A fitted model's guesses (not simulated directly):

ML-HSE06 + spin-orbit coupling gives the AlGaAs (Al fraction 0.375)–Zn<sub>0.5625</sub>Mg<sub>0.4375</sub>S<sub>0.25</sub>Se<sub>0.75</sub> heterointerface on In<sub>0.25</sub>Al<sub>0.75</sub>As(001) (remark: this method failed a lab check) a hole barrier from the first layer into the second of 1.3 eV.

an ML model of the study of adsorption in HSE06 (starting from r2SCAN's structures) predicts that the (101) surface plane of Hf<sub>2</sub>VAuN (P4/mmm) has an adsorption energy of H by HSE06 of -1.0 eV.

ML-r2SCAN predicts that BaAlTaO<sub>5</sub> (C2/c) has a bulk modulus of 122 GPa.

ML-r2SCAN+rVV10 gives a-Hf<sub>0.61</sub>Si<sub>0.39</sub>O<sub>1.634</sub>N<sub>0.244</sub> (remark: a learned potential made the glass) a Young's modulus of 123 GPa.

ML-r2SCAN gives a-As<sub>11</sub>Te<sub>76</sub>S<sub>13</sub> (remark: a learned potential made the glass) a static dielectric constant of 32.

ML-r2SCAN and r2SCAN+rVV10 predicts that ReP2O6F2 (P-3m1) has a static dielectric constant of 5.2.

ML-r2SCAN gives CsCaAlF6 (Imma) a mean electron effective mass of 0.5 electron masses.

ML-r2SCAN gives the (010) surface plane of PdSn<sub>7</sub>O<sub>16</sub> (P1) a surface energy of 1.4 J/m².

ML-r2SCAN predicts that the (001) surface of PrGd2YSc3GaO12 (P-1) (remark: 4f levels left out) has an ionization potential of 5.6 eV.

ML-r2SCAN with HSE06 band edges gives IrO<sub>2</sub>/6H-SiC (000-1) (remark: this method failed a lab check) an electron barrier of 1.8 eV.

ML-r2SCAN predicts that the (10-10) surface of Na8SiO6 (P63cm) (from the bulk band edges) has an ionization potential of 3.1 eV.

ML-r2SCAN+rVV10 with HSE06 band edges gives PbI<sub>2</sub> (0001) [4H polytype] on a rhombohedral Al<sub>2</sub>O<sub>3</sub> (0001) substrate, fit 2 a valence offset (film less substrate) of 0.4 eV.

ML-HSE06 predicts that the (210) surface plane of BeCoAlO<sub>4</sub> (Pnma) (from the bulk band edges) has an ionization potential of 8.2 eV.

ML-r2SCAN+rVV10 predicts that the (100) surface plane of ZnF<sub>2</sub>·2H<sub>2</sub>O (I-4m2) has an ionization potential of 7.9 eV.

ML-r2SCAN+rVV10 gives the (100) surface plane of BAsO<sub>4</sub> (boron arsenate) (I-4) an ionization potential of 9.3 eV.

ML-r2SCAN gives NaAl<sub>2</sub>HfSiN<sub>5</sub> (Pm) a formation energy of -1.4 eV per atom.

ML-HSE06 gives C<sub>6</sub>H<sub>8</sub>N<sub>2</sub>O<sub>2</sub>S (P-1) an estimated band gap of 4.0 eV.

ML-r2SCAN gives the (10-1) surface plane of Na<sub>2</sub>ZnCoO<sub>4</sub> (P2/c) (from the bulk band edges) an ionization potential of 4.5 eV.

ML-r2SCAN with HSE06 band edges predicts that K on Ba's site in BaAl(BO3)F2 (P-62c) (in the growth that favours it most) (remark: further charges may be stable) has a formation energy with Fermi level in mid gap of -0.6 eV.

ML-r2SCAN+D3 predicts that amorphous Ge19Si14Se67 (remark: a learned potential made the glass) has an estimated gap without tail states of 1.9 eV.

ML-r2SCAN with HSE06 band edges gives SrSi/N-terminated diamond (001) (remark: this method failed a lab check) an electron barrier of 3.1 eV.

ML-r2SCAN predicts that ScRu/4H-SiC (0001) has an interface energy of 1.2 J/m².

ML-HSE06 gives Gd<sub>2</sub>CdSe<sub>4</sub> (Fd-3m) an estimated band gap of 1.4 eV.

ML-r2SCAN gives LaGa<sub>2</sub>Sb<sub>4</sub>IrPd<sub>5</sub> (P1) a plasma frequency of 2.9 eV.

ML-r2SCAN+rVV10 predicts that C2/c LuNbO4(010) on R-3m RbLaSe2(0001) (remark: this method failed a lab check) has a work of separation of 0.2 J/m².

ML-r2SCAN gives ZrO<sub>2</sub> covered by Pt<sub>3</sub>Zr (remark: a learned potential made the glass) a unrelaxed work of separation of 2.3 J/m².

ML-r2SCAN+U gives Na<sub>4</sub>CrCoBi<sub>2</sub>F<sub>16</sub> (P2<sub>1</sub>/c) a formation energy of -2.8 eV per atom.

ML-r2SCAN predicts that amorphous 39.8In<sub>2</sub>O<sub>3</sub>·43.8HfO<sub>2</sub>·16.4P<sub>2</sub>O<sub>5</sub> (remark: a learned potential made the glass) has a static dielectric constant of 14.

ML-HSE06 predicts that Sr<sub>4</sub>Al<sub>6</sub>O<sub>13</sub> (Iba2) has an estimated band gap of 4.8 eV.

ML-r2SCAN predicts that PbB<sub>2</sub>O<sub>3</sub>F<sub>2</sub> (P31m) has an electronic permittivity of 3.3.

ML-r2SCAN+rVV10 predicts that a-P<sub>7</sub>Se<sub>93</sub> (remark: a learned potential made the glass) has a density of 4.1 g/cm³.

ML-r2SCAN+rVV10 with HSE06 band edges predicts that ML WSi<sub>2</sub>N<sub>4</sub>/TiS<sub>2</sub> (remark: this method failed a lab check) has an electron barrier of 2.4 eV.